BaMg<sub>2</sub>(AsO<sub>4</sub>)<sub>2</sub> (R-3m, no. 166) (at T = 300 K) was studied in ML-r²SCAN, where its heat capacity weighted anharmonic linewidth percent of frequency equals 2.90. SrAlHf4O10 (I-4c2) (at 300 K) was studied in ML-r²SCAN+U, where its heat capacity weighted anharmonic linewidth percent of frequency equals 3.94. Within ML-r²SCAN+rVV10, RbAmAl4S8 (Cmme) (at 300 K) is found to have a heat capacity weighted anharmonic linewidth percent of frequency of 2.30. Ba5Sr9Ca6Ge10 (P21) (at 300 K) was studied in ML-r²SCAN, where its heat capacity weighted anharmonic linewidth percent of frequency equals 2.95. Within ML-r²SCAN+rVV10, Sr<sub>3</sub>Te<sub>2</sub>S (P-3m1, no. 164) (at T = 300 K) is found to have a heat capacity weighted anharmonic linewidth percent of frequency of 1.30. BaZrOsO<sub>6</sub> (P312, no. 149) (at T = 300 K) was studied in ML-r²SCAN, where its heat capacity weighted anharmonic linewidth percent of frequency equals 3.76. Within ML-r²SCAN+U, Ca3Mn6AlRhO15 (P-1) (at 300 K) is found to have a heat capacity weighted anharmonic linewidth percent of frequency of 1.76. Within ML-r²SCAN+U, TiPO<sub>4</sub> (Pmn2<sub>1</sub>, no. 31) (at T = 300 K) is found to have a heat capacity weighted anharmonic linewidth percent of frequency of 1.15. K3PrFe2S6 (P21/c) (at 300 K) was studied in ML-r²SCAN+rVV10, where its heat capacity weighted anharmonic linewidth percent of frequency equals 3.74. Within ML-r²SCAN+rVV10, SrMg<sub>2</sub>P<sub>2</sub> (P-3m1, no. 164) (at T = 300 K) is found to have a heat capacity weighted anharmonic linewidth percent of frequency of 1.01. Ge<sub>7</sub>TiO<sub>16</sub> (P1, no. 1) (at T = 300 K) was studied in ML-r²SCAN, where its heat capacity weighted anharmonic linewidth percent of frequency equals 2.12. Within ML-r²SCAN, Na<sub>2</sub>BeCl<sub>4</sub> (P2<sub>1</sub>/c, no. 14) (at T = 300 K) is found to have a heat capacity weighted anharmonic linewidth percent of frequency of 7.51. CaZn<sub>2</sub>CrN<sub>4</sub> (Pmn2<sub>1</sub>, no. 31) (at T = 300 K) was studied in ML-r²SCAN, where its heat capacity weighted anharmonic linewidth percent of frequency equals 2.04. Tl3Fe2PO6 (I-4) (at 300 K) was studied in ML-r²SCAN, where its heat capacity weighted anharmonic linewidth percent of frequency equals 6.84. DyBi<sub>2</sub>Te<sub>4</sub>Cl (P4/mmm, no. 123) (at T = 300 K) was studied in ML-r²SCAN, where its heat capacity weighted anharmonic linewidth percent of frequency equals 3.41. Cu<sub>2</sub>CdGeSe<sub>4</sub> (Pna2<sub>1</sub>, no. 33) (at T = 300 K) was studied in ML-r²SCAN, where its heat capacity weighted anharmonic linewidth percent of frequency equals 3.24.